Estimates, from a fitted model

For each compound: ML-estimated bandgap [eV]; ML-estimated total thermal conductivity [W/(m K)]; ML-estimated microhardness [GPa]; ML-estimated melting point [kelvins]; ML-estimated volume per atom [Å³ per atom]
Dy4HfS8, 1.65 1.08 3.92 1876 20.9
SrFe2P0.02As1.98, 0.31 2.58 3.48 1550 19.01
Li2ZnSiS4, 3.96 3.76 3.00 1265 19.34
germanium(II) oxide (GeO), 1.97 6.4 3.52 1023 15.04
YbSbSe4, 0.76 1.06 1.61 1065 26.3
Sn0.79Eu0.21O2, 3.38 6.7 10.8 1925 12.55
GaBa3O4Cl, 4.72 1.54 3.91 1824 19.29
Ba3CoO6Pb (R-3c), 1.35 1.05 5.1 1597 16.23
BiI0.06Br0.94O, 2.42 0.92 1.26 881 21.2
CsGa0.75Al0.25Te2, 1.85 0.69 1.15 999 39.6
Zn0.95Cd0.05S, 3.52 9.4 2.02 1796 20.1
OTeS, 2.30 2.00 1.87 646 21.1
Ag3Pr2CsSe5, 1.71 0.52 1.42 1303 27.2
Cd0.97Cu0.03O, 2.42 6.2 4.07 1558 13.00
AlMg2SrO3, 2.78 4.77 8.5 1886 13.45
Cs2SrF4, 9.78 0.99 0.86 1152 23.3
Bi1.39Sb0.61Te3, 0.15 1.22 0.82 860 33.1
TaCs0.45Cu2.55Se4, 2.25 1.67 2.36 1237 24.6
Cs5P4.9As0.1Se12, 2.12 0.65 0.91 754 33.4
Li0.46Cu0.04GePb1.75S4, 1.89 0.67 1.36 1010 24.1
Mn5Cr3Te9F, 0.58 1.37 1.98 1218 24.1
magnesium germanium diphosphide (MgGeP2), 2.08 21.5 8.0 1318 21.9
Gd2SeS2 (P-3m1), 2.83 2.55 2.80 1968 24.8
HoTl3I6, 2.67 0.316 0.488 802 41.7